potassium trifluoromagnesate (Pm-3m, no. 221), Mg-site Sb (Sb_Mg) | ML-HSE06 hybrid DFT (remark: further charges may be stable) | (1+/0) charge transition level above the VBM 6.66 eV
AlBeLa3S7 (P63, no. 173), Al-site Ge (Ge_Al) | ML-HSE06 hybrid DFT (remark: further charges may be stable) | (1+/0) charge transition level above the VBM 2.08 eV
C14H9NOS (P21, no. 4), H-site Co (Co_H) | ML-HSE06 hybrid DFT (remark: further charges may be stable) | (1+/0) charge transition level above the VBM 0.91 eV
trimagnesium diphosphide (Ia-3, no. 206), Mg-site Cu (Cu_Mg) | ML-HSE06 hybrid DFT (remark: further charges may be stable) | (1+/0) charge transition level above the VBM 0.13 eV
SnLaPb2NaSe5 (P1, no. 1), Na-site Hf (Hf_Na) | ML-r²SCAN with HSE06 band edges (remark: further charges may be stable) | (1+/0) charge transition level above the VBM 1.26 eV
Mg2Ge (Fm-3m), Sb on Ge's site | ML-r²SCAN with HSE06 band edges (remark: further charges may be stable) | (1+/0) charge transition level above the VBM 0.52 eV
ordered Cd0.5Mg0.5S (Pna21, no. 33), Cd-site In (In_Cd) | ML-r²SCAN with HSE06 band edges (remark: further charges may be stable) | (1+/0) charge transition level above the VBM 3.03 eV
AgYBaSe3 (Cmcm, no. 63), Ag-site Sr (Sr_Ag) | ML-HSE06 hybrid DFT (remark: further charges may be stable) | (1+/0) charge transition level above the VBM 2.07 eV